# Learned estimates of DFT results for real and hypothetical materials

We ran ML-r2SCAN+rVV10 on hexagonal CeIn2Bi2 [P63/mmc] and found that its formation energy per atom is -0.4 eV atom⁻¹. When orthorhombic IrAu4 [Ccce] is calculated with ML-r2SCAN, the G is 29 GPa.